Approximate values from a learned model for real and hypothetical materials (not first-principles results).

ML-r2SCAN+rVV10 run on CeAlBO5 (space group C2/c, No. 15), at 300 K finished: κ_lat without phonon-isotope scattering = 7.4 W m-1 K-1
ML-r2SCAN+rVV10 run on RaThSb2 (space group R-3m), at 300 K finished: κ_lat without phonon-isotope scattering = 4.7 W m-1 K-1
ML-r²SCAN run on Nd2MoO4(SeO3)2 (space group P-1), at 300 K finished: κ_lat without phonon-isotope scattering = 1.71 W m-1 K-1
ML-r²SCAN run on BaCaS2 (space group R-3m, No. 166) finished: mean κ_lat at 300 K with no phonon–isotope scattering (r2SCAN phonon BTE) = 4.8 W m-1 K-1
ML-r²SCAN run on Sr2ZnMoO6 (space group P21/c, No. 14), temperature: 300 finished: mean κ_lat at 300 K with no phonon–isotope scattering (r2SCAN phonon BTE) = 2.19 W m-1 K-1
ML-r2SCAN+rVV10 run on RbSmSe2 (space group R-3m, No. 166), at 300 K finished: κ_lat without phonon-isotope scattering = 3.4 W m-1 K-1
ML-r²SCAN run on lithium indium oxide (LiInO2) (space group R-3m, No. 166) finished: mean κ_lat at 300 K with no phonon–isotope scattering (r2SCAN phonon BTE) = 4.4 W m-1 K-1
ML-r2SCAN+rVV10 run on CeSe2S (space group P21/m, No. 11), at 300 K finished: κ_lat without phonon-isotope scattering = 1.97 W m-1 K-1
ML-r²SCAN run on AlRuO4 (space group P21/c, No. 14), at 300 K finished: κ_lat without phonon-isotope scattering = 25.7 W m-1 K-1
ML-r²SCAN run on indium titanate (In2TiO5) (space group Cmc21, No. 36), at 300 K finished: κ_lat without phonon-isotope scattering = 5.3 W m-1 K-1
ML-r²SCAN run on NaLaMgTeO6 (space group P21, No. 4), temperature: 300 finished: mean κ_lat at 300 K with no phonon–isotope scattering (r2SCAN phonon BTE) = 3.3 W m-1 K-1
ML-r2SCAN+rVV10 run on K2PdBi2 (space group Cmcm, No. 63), at 300 K finished: κ_lat without phonon-isotope scattering = 0.46 W m-1 K-1
ML-r2SCAN+rVV10 run on Ba2AsBr (space group R-3m, No. 166) finished: mean κ_lat at 300 K with no phonon–isotope scattering (r2SCAN phonon BTE) = 1.96 W m-1 K-1
ML-r²SCAN run on RbVO3 (space group Pbcm), temperature: 300 finished: mean κ_lat at 300 K with no phonon–isotope scattering (r2SCAN phonon BTE) = 1.06 W m-1 K-1
ML-r2SCAN+rVV10 run on BaAgAsS3 (space group C2/m, No. 12) finished: mean κ_lat at 300 K with no phonon–isotope scattering (r2SCAN phonon BTE) = 0.69 W m-1 K-1
ML-r²SCAN run on Pb2(GaO3)Cl (space group P321, No. 150), at 300 K finished: κ_lat without phonon-isotope scattering = 1.23 W m-1 K-1
ML-r²SCAN run on La2Tc2O7 (space group Fd-3m, No. 227), at 300 K finished: κ_lat without phonon-isotope scattering = 4.8 W m-1 K-1
ML-r²SCAN run on Sr4MgGe2N6 (space group Fddd), at 300 K finished: κ_lat without phonon-isotope scattering = 2.45 W m-1 K-1
ML-r²SCAN run on Y2ZnSiTe2Se2 (space group C2, No. 5) finished: mean κ_lat at 300 K with no phonon–isotope scattering (r2SCAN phonon BTE) = 1.61 W m-1 K-1
ML-r²SCAN run on titanium(IV) nitride (Ti3N4) (space group I-43d, No. 220), at 300 K finished: κ_lat without phonon-isotope scattering = 7.7 W m-1 K-1
ML-r²SCAN run on BaCa3(O2)4 (space group P2/c, No. 13), at 300 K finished: κ_lat without phonon-isotope scattering = 3.04 W m-1 K-1
ML-r²SCAN run on MnSc3AlHf2Nb5O24 (space group P-1, No. 2), at 300 K finished: κ_lat without phonon-isotope scattering = 3.9 W m-1 K-1
ML-r²SCAN run on AcGaHfO5 (space group C2/c, No. 15), at 300 K finished: κ_lat without phonon-isotope scattering = 3.9 W m-1 K-1
ML-r2SCAN+rVV10 run on GaZr3N5 (space group Cmcm, No. 63), at 300 K finished: κ_lat without phonon-isotope scattering = 9.6 W m-1 K-1
ML-r²SCAN run on La2ScAlO6 (space group P21/c, No. 14), at 300 K finished: κ_lat without phonon-isotope scattering = 5.0 W m-1 K-1
ML-r2SCAN+rVV10 run on Bi7Ga16PS32 (space group I4, No. 79), at 300 K finished: κ_lat without phonon-isotope scattering = 1.35 W m-1 K-1
ML-r²SCAN run on MgHg2S3 (space group Cc, No. 9) finished: mean κ_lat at 300 K with no phonon–isotope scattering (r2SCAN phonon BTE) = 0.59 W m-1 K-1
ML-r²SCAN run on Zr7TiO16 (space group P-1, No. 2), at 300 K finished: κ_lat without phonon-isotope scattering = 5.4 W m-1 K-1
ML-r2SCAN+rVV10 run on MnScInS3 (space group Cmcm, No. 63), temperature: 300 finished: mean κ_lat at 300 K with no phonon–isotope scattering (r2SCAN phonon BTE) = 1.10 W m-1 K-1
ML-r²SCAN run on LiSrCuO2 (space group C2/c), temperature: 300 finished: mean κ_lat at 300 K with no phonon–isotope scattering (r2SCAN phonon BTE) = 3.8 W m-1 K-1
ML-r²SCAN run on BeGeP2 (space group I-42d) finished: mean κ_lat at 300 K with no phonon–isotope scattering (r2SCAN phonon BTE) = 78 W m-1 K-1
ML-r2SCAN+U+rVV10 run on titanium(III) oxychloride (TiOCl) (space group Pmmn, No. 59), at 300 K finished: κ_lat without phonon-isotope scattering = 10.8 W m-1 K-1